Surrogate-model predictions

1. wurtzite gallium mononitride, substitutional Sc impurity at the Ga site adjacent to interstitial vanadium: ML-predicted HSE (remark: shallow levels aren't counted) (+/0) donor level above the valence band 2.85 eV
2. wurtzite BeO, vacant oxygen site beside zirconium on the beryllium site: ML-predicted HSE06 (remark: shallow levels aren't counted) ε(-1/-2) referenced to the valence band edge 7.45 eV
3. bulk 2H-MoS2, Cl on S's site next to Na on Mo's site: ML-estimated HSE06 (remark: shallow levels aren't counted) ε(-1/-2) above the valence band maximum 0.68 eV
4. α-Al2O3, B_Al-F_i pair: ML-estimated HSE06 (remark: shallow levels aren't counted) thermodynamic charge transition level (0/-1) from the valence band 2.19 eV
5. alpha-quartz SiO2 (P3221), boron on the silicon site paired with a Na_Si substitution: ML-estimated HSE06 (remark: shallow levels aren't counted) transition level for 0/-1 relative to the VBM 2.25 eV
6. rhombohedral LaAlO3 (R-3c), Sb on the Al site paired with substitutional Sn on the Al sublattice: estimated HSE06 (remark: shallow levels aren't counted) energy of the 0/-1 transition above the valence band top 5.31 eV
7. diamond cubic Si (Fd-3m), interstitial Ni next to interstitial vanadium (V, which isn't a vacancy): estimated HSE (remark: shallow levels aren't counted) ε(+1/0) − E_v 0.89 eV
8. bulk 2H-WS2, Be_W-Si_W complex: ML-estimated HSE06 (remark: shallow levels aren't counted) (0/-1) level measured from the valence band maximum 0.35 eV
9. m-ZrO2, complex of In in place of one Zr atom and substitutional W on the Zr sublattice: ML-HSE06 (remark: shallow levels aren't counted) ε(+1/0) referenced to the valence band edge 3.17 eV
10. β-Si3N4, Nb substituting for Si next to Re on the Si site: surrogate HSE06 (remark: shallow levels aren't counted) -2/-3 charge-state transition energy above the VBM 5.55 eV
11. o-HfO2 (Pca21), Li_Hf-S_O complex: ML-estimated HSE06 (remark: shallow levels aren't counted) +3/+1 level, VBM-referenced 1.78 eV
12. rutile TiO2, S occupying one O site with a single O vacancy as its nearest neighbour: estimated HSE06 (remark: shallow levels aren't counted) position of the +2/0 level above the VBM 3.29 eV